Estimates, from a fitted model

ML-estimated formation enthalpy [eV/atom]:
Ga₃Pd₂: -0.62
TlCu: 0.09
Li₆Ti₉Bi₄O₂₇: -2.68
BaP: -1.18
Na₂Te₃: -0.62
Eu2In3: -0.60
Co5C6: 0.18
HfAg₂O₃ (C2/c): -1.91
Co2SO3N2 (Pnma): -0.71
Cs₆Na₃Lu₃Bi₂Br₂₄: -1.75
P5Cd3: -0.20
TlHO₂ (Pnma): -0.85
Ce₆B₂N₃Ga₃: -1.07
Sn₄Zn: -0.03
CrI₂O₆: -0.84
Na₀.₉₄Ti₀.₁₇Ni₀.₈₃O₂ (R3̄m): -1.70
NdCd2: -0.41
Cs₄ZrSe₄: -1.54
FS₂N₂Cl: -0.03
Ce₂C₂: -0.47
La₂CeBr₉: -2.31
O₄PtTi: -1.91
Rb₄Na₂Nd₂NbCl₁₇: -2.20
Cu₃O₄: -0.58